Estimated by a model fitted to DFT

According to estimated r2SCAN+rVV10, Fmmm Cs2P3(111) on Fm-3m SnF3(100) has a work of separation of 0.44 J/m².

At the estimated r2SCAN+rVV10 level, V2C(010) [Pbcn] grown on W(110) [Im-3m] shows a work of separation of 5.21 J/m².

At the estimated r2SCAN+rVV10 level, NbPd3(001) [I4/mmm] grown on GaP(100) [F-43m] (remark: this method failed a lab check: work of separation) shows a work of separation of 3.51 J/m².

According to estimated r2SCAN+rVV10, La(001) on Sr-ended SrHfO3(101) (orthorhombic perovskite structure) (remark: this method failed a lab check: a work of adhesion's change between two substrates) has a work of separation of 1.14 J/m².

At the estimated r2SCAN+rVV10 level, Fm-3m KH(110) on Pm-3m KZnF3(100) shows a work of separation of 1.57 J/m².

At the estimated r2SCAN+rVV10 level, TbHg(111) [Pm-3m] grown on Ta2GaC(0001) [P6_3/mmc] shows a work of separation of 3.26 J/m².

At the estimated r2SCAN+rVV10 level, Im-3m Cs(100) on Pm-3m TbZn(111) shows a work of separation of 0.78 J/m².

At the estimated r2SCAN+rVV10 level, a Ca(111) coating on Ti-terminated PbTiO3(100) (tetragonal perovskite type) (remark: this method failed a lab check: a work of adhesion's change between two substrates) shows a work of separation of 2.34 J/m².

According to estimated r2SCAN+rVV10, Hf5Si3(10-10) [P6_3/mcm] grown on LaH2(110) [Fm-3m] has a work of separation of 1.94 J/m².

At the estimated r2SCAN+rVV10 level, TiAlN2(001) [P4/mmm] [rock salt (100)] grown on PbTiO3(100) [Pm-3m] (remark: this method failed a lab check: work of separation) shows a work of separation of 3.6 J/m².

At the estimated r2SCAN+rVV10 level, an Ag(111) coating on Ca-terminated CaZrO3(010) (orthorhombic perovskite type) (remark: this method failed a lab check: a work of adhesion's change between two substrates) shows a work of separation of 0.82 J/m².

At the estimated r2SCAN+rVV10 level, Mo(111) [Im-3m] grown on Si3Ge(110) [P-4m2] [diamond structure (100)] (remark: this method failed a lab check: work of separation) shows a work of separation of 4.15 J/m².